Learned estimates of DFT results

Formula, Space group, System, Functional, Remark, Result
Zn0.5Cd0.0625Mg0.4375S0.25Se0.75/In0.25Al0.1875Ga0.5625As heterojunction on a (110) GaAs substrate, -, -, ML-HSE06 with spin–orbit coupling, this method failed a lab check, band offset CBM(In0.25Al0.1875Ga0.5625As) − CBM(Zn0.5Cd0.0625Mg0.4375S0.25Se0.75) -0.1 eV
AcO(NO3), Pbam, -, ML-r²SCANh, without LO-TO splitting, highest Γ-point phonon frequency 1599 cm-1
Au(111) [Fm-3m] contact on Hf2N2S(01-11) [P-3m1], -, -, ML-r²SCAN+rVV10 with HSE06 band edges, this method failed a lab check, electron barrier height 0.7 eV
ZnCdPt2O6, I4/mmm, -, ML-r²SCAN, -, bulk modulus 162 GPa
Mn4Cu2O15, P21, at 300 K, ML-r²SCAN, -, isotopically pure lattice thermal conductivity 1.9 W/m-K
Lu2Bi4Te4S3O2, P4/m, "bismuth vacancy, in the growth limit that most favours this defect", ML-r²SCAN+rVV10 with HSE06 band edges, further charges may be stable, formation energy with the Fermi level at midgap 1.0 eV
"crystalline ZrAlC2 on an a-HfO2 substrate, interfacial oxygen 2 nm⁻²", -, -, ML-r²SCAN, a learned potential made the glass, W_sep (unrelaxed) 3.6 J/m^2
ZnCdSe (Zn fraction 0.25)/MgSeTe (Te fraction 0.5) heterojunction on a (001) CdTe substrate, -, -, ML-HSE06 with spin–orbit coupling, this method failed a lab check, band offset VBM(Zn0.25Cd0.75Se) − VBM(MgSe0.5Te0.5) 0.3 eV
Pb2CdUO6, P21/c, -, ML-r²SCAN, -, ε_inf 5.6
YAg3OIBr3, P4/nmm, (102) surface, ML-r²SCAN, -, specific surface energy 0.2 J/m^2
Sr2Si, Pnma, cobalt dopant on a silicon site, ML-DD-RSH-CAM, further charges may be stable, E(0/+) - E_VBM 0.3 eV
Gd5Ru2O12, C2/m, "neutral gadolinium vacancy, Gd-rich conditions", ML-r²SCAN, -, formation energy 12.3 eV
NaI(100) [Fm-3m] grown on CuInSe2(101) [I-42d], -, -, ML-r²SCAN+rVV10 with HSE06 band edges, -, band offset VBM(NaI) − VBM(CuInSe2) -1.2 eV
a-Ti0.9Ba0.1O1.63N0.18/GaN interface, -, -, ML-r²SCAN with hybrid band edges, a learned potential made the glass; this method failed a lab check, band offset CBM(Ti0.9Ba0.1O1.63N0.18) − CBM(GaN) 0.7 eV
Tb3YO6, Ia-3, "vacancy-mediated oxygen self-diffusion, ion charge: -2, path: the easiest", ML-HSE06 on a learned potential's paths, -, Em 0.9 eV
Ga2Al2GeO8, C2/m, "(001) surface, from the bulk band edges", ML-r²SCAN, -, IP 8.4 eV
melt-quenched amorphous Te62Se38, -, -, ML-r²SCAN, a learned potential made the glass, ε(0) 29
amorphous Fe70Co13Ta9B8, -, -, ML-r²SCAN, a learned potential made the glass; the modulus is about 15% above a fully relaxed glass's, Young's modulus of elasticity 156 GPa
β-Al1.25Ga0.75O3/β-Ga2O3 on β-Al0.5In0.5GaO3(001), -, -, an ML model of a dielectric-dependent hybrid with spin–orbit coupling, this method failed a lab check, band offset VBM(β-Al1.25Ga0.75O3) − VBM(β-Ga2O3) -0.2 eV
LiHf2N3, C2/m, -, ML-r²SCAN, -, formation energy -1.7 eV per atom
SiGe (Ge fraction 0.34375)/Ge heterojunction on a (110) Ge substrate, -, -, ML-HSE06 with spin–orbit coupling, this method failed a lab check, band offset VBM(Si0.65625Ge0.34375) − VBM(Ge) -0.4 eV
La(111)/BeAl2O4(100) stack, -, -, ML-r²SCAN+rVV10, this method failed a lab check, reversible work per unit area to separate the interface into two free surfaces 2.0 J/m^2
1L SnO on an AuAl2(111) electrode, -, -, ML-r²SCAN+rVV10, -, Wad (unrelaxed) 0.8 J/m^2
Y9LuBiSbO20, P-1, "(100) surface, from the bulk band edges", ML-r²SCAN, -, IP 5.2 eV
MgCo6Pa4, P6/mmm, -, "ML-r²SCAN, quasi-harmonic to first order", -, direction-averaged linear expansion coefficient αL(300 K) computed with the r2SCAN functional 10 10⁻⁶/K
Rb3HfZr2Ag3S9, I4cm, -, ML-r²SCAN, -, hole effective mass mh* 0.8 m_e
YHfGa6, P4/mmm, "neutral hafnium vacancy, Hf-rich conditions", ML-r²SCAN, -, formation energy 1.8 eV
SrMgSi, Pnma, -, ML-r²SCAN, -, electronic contribution to the dielectric constant from r2SCAN 17
"(V,Gd)Ox-inserted amorphous SiO2/HfO2 (inserted cations: 75% V, 25% Gd)", -, -, ML-r²SCAN, a learned potential made the glass; this method failed a lab check; the HfO2 is largely crystalline, change in threshold voltage -0.24 V
RuBi on an a-SiO2 substrate, -, -, ML-r²SCAN, a learned potential made the glass; this method failed a lab check, EWF 3.9 eV
BiO2(100) [C2/c] on Mg2Ge(111) [Fm-3m], -, -, ML-r²SCAN+rVV10, this method failed a lab check, work per unit area to separate the interface into two free surfaces 2.2 J/m^2
Ca6Os7Al16, Fm-3m, -, ML-r²SCAN, -, bulk modulus 120 GPa